Surrogate-model predictions

HfO₂(111̄) (P2₁/c) with a TaB(010) (Cmcm) overlayer by ML-estimated r2SCAN+rVV10 (remark: this method failed a lab check: work of separation) → work of separation 2.59 J/m²
CuPd(110) on Al2O3(0001) (corundum structure) by ML-estimated r2SCAN+rVV10 (remark: this method failed a lab check: a work of adhesion's change between two substrates) → work of separation 1.39 J/m²
Pt₂Ge(101̄0) (P6̄2m) with a Mo₅Ge₃(110) (I4/mcm) overlayer by ML-estimated r2SCAN+rVV10 → work of separation 3.76 J/m²
HfTe₃(001) (P2₁/m) with a Ni₃Ge(110) (Pm3̄m) overlayer by ML-estimated r2SCAN+rVV10 → work of separation 2.01 J/m²
P-3m1 ZrS2(0001) on I4/mcm RbN3(100) by ML-estimated r2SCAN+rVV10 → work of separation 0.27 J/m²
SrN₆(001) (Fddd) with a SrTl(110) (Pm3̄m) overlayer by ML-estimated r2SCAN+rVV10 (remark: this method failed a lab check: work of separation) → work of separation 0.78 J/m²
Sc₂C(0001) (P3̄m1) with a HfB₂(112̄0) (P6/mmm) overlayer by ML-estimated r2SCAN+rVV10 → work of separation 3.45 J/m²
ZrNi₃(0001) (P6₃/mmc) with an YH₂(110) (Fm3̄m) overlayer by ML-estimated r2SCAN+rVV10 → work of separation 2.11 J/m²
Ba₃SiO₅(001) (I4/mcm) with an Ag₂BaSnSe₄(001) (I222) overlayer by ML-estimated r2SCAN+rVV10 → work of separation 0.93 J/m²
Pm-3n Nb3Ge(100) on I4/mmm NbGa3(112) by ML-estimated r2SCAN+rVV10 → work of separation 3.53 J/m²
Y₃TaO₇(110) (C222₁) with a V(110) (Im3̄m) overlayer by ML-estimated r2SCAN+rVV10 (remark: this method failed a lab check: work of separation) → work of separation 2.65 J/m²
InNbO₄(010) (P2/c) with a HfO₂(100) (P4₂/nmc) overlayer by ML-estimated r2SCAN+rVV10 → work of separation 1.75 J/m²
Sr(001) in contact with N-terminated TaN(0001) (tungsten carbide type) by ML-estimated r2SCAN+rVV10 (remark: this method has passed no lab check, and failed one on pairs that react) → work of separation 3.38 J/m²
CuInTe₂(110) (I4̄2d) with a TiRu(110) (Pm3̄m) overlayer by ML-estimated r2SCAN+rVV10 (remark: this method failed a lab check: work of separation) → work of separation 2.21 J/m²
MgGeP₂(110) (I4̄2d) with a MoP(0001) (P6̄m2) overlayer by ML-estimated r2SCAN+rVV10 (remark: this method failed a lab check: work of separation) → work of separation 3.64 J/m²
RbLaSe₂(0001) (R3̄m) with a ScB₁₂(111) (Fm3̄m) overlayer by ML-estimated r2SCAN+rVV10 (remark: this method failed a lab check: work of separation) → work of separation 0.51 J/m²
BaNiO₃(112̄0) (P6₃/mmc) with a Ti₄O₅(001) (I4/m) overlayer by ML-estimated r2SCAN+rVV10 (remark: this method failed a lab check: work of separation) → work of separation 2.73 J/m²
GeTe(112̄0) (R3m) with a W₂B(211) (I4/mcm) overlayer by ML-estimated r2SCAN+rVV10 (remark: this method failed a lab check: work of separation) → work of separation 2.48 J/m²
AlAs(100) (F4̄3m) with a CaAl₄O₇(100) (C2/c) overlayer by ML-estimated r2SCAN+rVV10 → work of separation 1.33 J/m²
MnIr(101) (P4/mmm) with a NdTe(100) (Fm3̄m) overlayer by ML-estimated r2SCAN+rVV10 → work of separation 2.29 J/m²
Na(111) (Im3̄m) with a B₁₃C₂(011̄2) (R3̄m) overlayer by ML-estimated r2SCAN+rVV10 → work of separation 1.85 J/m²
Rb₂HgO₂(001) (I4/mmm) with a TiW(100) (Fd3̄m) [bcc (100)] overlayer by ML-estimated r2SCAN+rVV10 (remark: this method failed a lab check: work of separation) → work of separation 2.31 J/m²
ScAuSn(110) (F4̄3m) with an AgCd₂GaS₄(100) (Pmn2₁) overlayer by ML-estimated r2SCAN+rVV10 → work of separation 1.46 J/m²
Ta(110) on N-ended TaN(0001) (tungsten carbide structure) by ML-estimated r2SCAN+rVV10 (remark: this method has passed no lab check, and failed one on pairs that react) → work of separation 6.57 J/m²